Rough figures, taken from calculations and perturbed at random.

Modelling a defect pair of Hf-site Al and Hf-site Ga in monoclinic ordered Hf0.5Zr0.5O2 (Pc, monoclinic, alloy in an ordered configuration) (remark: some electrons of Al_Hf–Ga_Hf(-4) may be the host's own; Al_Hf–Ga_Hf(-4) may not be converged) with approximate HSE06, one finds that the Ec − ε(4-/2-) is about 0.4 eV.
Within approximate HSE06, the Ec − ε(0/+) for a defect pair of Cu-site Zn and H in an interstitial position in cubic Cu2O (Pn-3m, cubic) comes to 1.4 eV.
The predicted Ec − ε(2-/-) for C on N's site next to a vacancy of N in h-BN (P63/mmc) (remark: C_N–v_N(-1) has rearranged away from the named sites; at or just beyond a band edge in HSE06), using approximate HSE06, is -0.01 eV.
We report the approximate HSE06 Ec − ε(-/0) for B on Al's site next to Y on Al's site in wurtzite AlN (P63mc) as 0.0 eV.
For a defect pair of N-site As and a N vacancy defect in alpha-GaN, the Ec − ε(+/3+) at the approximate HSE06 level of theory is 2.05 eV.
Applied to a defect pair of O-site N and Ti-site Y in anatase TiO2 (remark: N_O–Y_Ti(+6) may not be converged; N_O–Y_Ti(+4) has rearranged away from the named sites; N_O–Y_Ti(+4) may not be converged; the host may rearrange around N_O–Y_Ti(+4); the host may rearrange around N_O–Y_Ti(+6)), approximate HSE06 gives the Ec − ε(4+/6+) as 2.24 eV.
When a defect pair of O-site N and an O vacancy defect in anatase TiO2 (remark: N_O–v_O(+7) may not be converged; N_O–v_O(+1) is lower with its parts further apart; a level of N_O–v_O may be missing) is treated with approximate HSE06, the Ec − ε(+/7+) is 1.5 eV.
Our approximate HSE06 estimate of the Ec − ε(2-/-) for a defect pair of Hf-site Y and F in an interstitial position in m-HfO2 (remark: the host may rearrange around Y_Hf–F_i(-1); Y_Hf–F_i can rearrange into a lower defect) is 4.04 eV.
Property: Ec − ε(3-/2-); system: a defect pair of C-site P and a Si vacancy defect in 4H-SiC (remark: P_C–v_Si can rearrange into a lower defect); approximate HSE06 value: about 0.19 eV.
Approximate HSE06 Ec − ε(-/0) for a defect pair of As-site Te and an As vacancy defect in cubic AlAs (remark: the host may rearrange around Te_As–v_As(-1); Te_As–v_As can rearrange into a lower defect): 0.4 eV.
Approximate HSE06 Ec − ε(-/0) for a defect pair of a W vacancy defect and H in an interstitial position in 2H-WS2 (P6_3/mmc, hexagonal): about 1.3 eV.
If you need the Ec − ε(0/+) for a defect pair of Zr-site Ge and Zr-site Y in baddeleyite (ZrO2) (remark: the host may rearrange around Ge_Zr–Y_Zr(+1)), approximate HSE06 gives 5.25 eV.
For a system consisting of an aluminum–nitrogen divacancy in wurtzite AlN, the approximate HSE06 Ec − ε(+/2+) is about 3.98 eV.
Question: For Al on Ti's site next to F on O's site in anatase TiO2 (I41/amd), what is the Ec − ε(0/+) in approximate HSE06? Answer: 3.2 eV.
For La on Zr's site next to Mg on Zr's site in monoclinic ZrO2 (P21/c) (remark: the host may rearrange around La_Zr–Mg_Zr(0); the host may rearrange around La_Zr–Mg_Zr(-1)), we find the approximate HSE06 Ec − ε(-/0) to be 4.30 eV.
We report the approximate HSE06 Ec − ε(2-/-) for a defect pair of C-site P and a Si vacancy defect in 4H-SiC (remark: P_C–v_Si(-1) can rearrange into a lower defect; P_C–v_Si can rearrange into a lower defect) as about 0.8 eV.
For a system consisting of a defect pair of Al-site C and an Al vacancy defect in alpha-Al2O3 (remark: C_Al–v_Al(-4) may not be converged; C_Al–v_Al(-5) may not be converged), the approximate HSE06 Ec − ε(5-/4-) is 1.3 eV.
